Predictions of a model fitted to DFT for materials that may not exist

formula  symmetry  functional  photon energy at which the direct absorption coefficient reaches 10 μm⁻¹ [eV]
Sr3LaLuGe3B6O21  #148  ML-r²SCAN shifted to the HSE06 gap  7.45
RbSbN2  #166  ML-r²SCAN shifted to the HSE06 gap+SOC  3.33
Cs2AlI2Br3O15  #160  ML-r²SCAN shifted to the HSE06 gap  5.05
Rb2Ca2UO6  #12  ML-r²SCAN shifted to the HSE06 gap+SOC  5.27
Ca3IrO6  #128  ML-r²SCAN shifted to the HSE06 gap  2.24
RaIn6SnSe12  #97  ML-r²SCAN+rVV10 shifted to the HSE06 gap  2.64
Na2LiAs12N21  Fm-3m  ML-r²SCAN shifted to the HSE06 gap  4.21
K2SbAl3O8  #14  ML-r²SCAN shifted to the HSE06 gap  6.77
Ba2FeTaO6  P3  ML-r²SCAN shifted to the HSE06 gap  4.02
Ca6TeS5  #12  ML-r²SCAN+rVV10 shifted to the HSE06 gap  3.94
YCoMnO5  R3  ML-r²SCAN+U shifted to the HSE06 gap  3.23
Er(HSO4)3  #14  ML-r²SCAN shifted to the HSE06 gap  8.90
Y2Zr2O5Te2  P21  ML-r²SCAN shifted to the HSE06 gap+SOC  3.00
K2CrO4  #70  ML-r²SCAN shifted to the HSE06 gap  4.64
Sr16Cu8O23  #2  ML-r²SCAN shifted to the HSE06 gap  2.92
Ag2(IH3)4SO4  #9  ML-r²SCAN+rVV10 shifted to the HSE06 gap  3.94
AlIrO3  #160  ML-r²SCAN shifted to the HSE06 gap  4.07
Ba4YbTaGa6O17  #225  ML-r²SCAN shifted to the HSE06 gap  6.09
CdV2O4  #88  ML-r²SCAN+U shifted to the HSE06 gap  3.33
K2Rb2TaPH2O8  #4  ML-r²SCAN shifted to the HSE06 gap  7.04
Ba3Bi2Te2S4  #166  ML-r²SCAN+rVV10 shifted to the HSE06 gap  2.34
C7H9NO6Mo  #2  ML-r²SCAN+rVV10 shifted to the HSE06 gap  3.69
SeRbP3  #69  ML-r²SCAN+rVV10 shifted to the HSE06 gap  2.80
Zr3Pt3As4  I-43d  ML-r²SCAN shifted to the HSE06 gap  1.75